Estimates, from a fitted model

# ML-estimated elastic constant C12 [gigapascals]; ML-estimated shear modulus [gigapascals]; ML-estimated Youngs modulus [GPa]
Dy$_{0.7}$Y$_{0.3}$: 26 23.7 59
Ca$_{0.99}$Y$_{0.22}$F$_{2.01}$: 46 36.2 93
Ni$_2$PF$_9$: 33 27.7 68
Cd2Ge: 38 25.9 66
Sc4Sn2.2Ge0.8O12 (R-3): 130 88 233
Ni$_{0.38}$Cu$_{0.62}$ (Fm$\bar{3}$m): 140 59 162
BaMoF6: 31 21.3 54
SrKF$_3$: 22 22.8 57
Nb3.816K0.954Te4: 26 20.2 52
NaPb3Br7: 15 8.1 21.2
Al$_2$Mg$_3$Si$_3$S$_{12}$: 42 32.1 83
Rb$_2$SeF$_6$: 14 9.0 23.3
Mo$_3$Sb$_{6.83}$Te$_{0.17}$: 78 60 149
Ni0.61Yb0.39: 61 37.7 101
H$_{12}$Hg$_7$Br$_2$ (P$\bar{6}$): 21 8.2 21.7
ordered K$_{0.5}$Rb$_{0.5}$Br: 6.0 7.1 18.0
Ca3Be2F10: 42 30.6 77
LuSi$_2$Ni$_2$C: 120 75 198
NiH$_2$S$_2$: 36 19.1 48.2
AgTe$_2$Yb: 30 18.8 50
Re$_{0.75}$Mo$_{0.25}$: 250 137 366
CoTl$_2$F$_4$: 34 16.7 42.3
Ga$_2$Al: 44 27.9 74
RhAuV: 160 83 221